* CaCrF6 [#148], at 300 K: ML-r²SCAN+U median vg (heat carriers) 2.6 km s⁻¹
* Sr2Mg3O5 [Pmmm], at 300 K: ML-r²SCAN median vg (heat carriers) 3.6 km s⁻¹
* ordered Mg0.5Cd0.5SiAs2 [#82], at 300 K: ML-r²SCAN median vg (heat carriers) 2.5 km s⁻¹
* HfZr7As16O56 [C2/c], at 300 K: ML-r²SCAN median vg (heat carriers) 2.5 km s⁻¹
* Sr3Sc4O9 [#148], at 300 K: ML-r²SCAN median vg (heat carriers) 3.3 km s⁻¹
* Cr2HoSi [Fm-3m], at 300 K: ML-r²SCAN median vg (heat carriers) 2.5 km s⁻¹
* Na2Zn(VO4)(OH) [P21/c], at 300 K: ML-r²SCAN median vg (heat carriers) 2.4 km s⁻¹
* Tl3NbO4 [P63], at 300 K: ML-r²SCAN median vg (heat carriers) 1.12 km s⁻¹
* Ag4HfO4 [#160], at 300 K: ML-r²SCAN median vg (heat carriers) 1.6 km s⁻¹
* yttrium pentaphosphide [#11], at 300 K: ML-r²SCAN median vg (heat carriers) 3.2 km s⁻¹
* Y2MgPdSO9 [#4], at 300 K: ML-r²SCAN median vg (heat carriers) 3.3 km s⁻¹
* BaLaScTiO6 [Amm2], at 300 K: ML-r²SCAN median vg (heat carriers) 3.2 km s⁻¹
* NaCrW2O8 [C2/c], at 300 K: ML-r²SCAN+U median vg (heat carriers) 2.6 km s⁻¹
* indium monosulfide [#160], at 300 K: ML-r²SCAN+rVV10 median vg (heat carriers) 1.8 km s⁻¹
* Cd2GeO4 [Fddd], at 300 K: ML-r²SCAN median vg (heat carriers) 2.4 km s⁻¹
* NaMgGeO3(OH) [P212121], at 300 K: ML-r²SCAN median vg (heat carriers) 3.3 km s⁻¹
* YInS3 [R-3], at 300 K: ML-r²SCAN median vg (heat carriers) 2.4 km s⁻¹
* Sc2TiO5 [#62], at 300 K: ML-r²SCAN median vg (heat carriers) 3.9 km s⁻¹
* Na2UGeO6 [P42/m], at 300 K: ML-r²SCAN median vg (heat carriers) 2.2 km s⁻¹
* NiAu2(SO4)4 [#12], at 300 K: ML-r²SCAN median vg (heat carriers) 2.2 km s⁻¹
* Ag2ZnSiSe4 [#121], at 300 K: ML-r²SCAN median vg (heat carriers) 1.5 km s⁻¹
* Pt4Br7F9 [#6], at 300 K: ML-r²SCAN+rVV10 median vg (heat carriers) 1.4 km s⁻¹
* CN [Pnnm], at 300 K: ML-r²SCAN median vg (heat carriers) 6.9 km s⁻¹
* MgZn2SbN [#164], at 300 K: ML-r²SCAN median vg (heat carriers) 2.3 km s⁻¹